Estimated by a model fitted to DFT

ML-predicted r²SCAN+rVV10 gives Fm-3m Ag(111) on Cmcm YGe(001) an ideal work of separation of 1.7 J m-2.
ML-predicted r²SCAN+rVV10 predicts that WN(10-10) [P-6m2]/SrMg(110) [Pm-3m] has an ideal work of separation of 2.1 J m-2.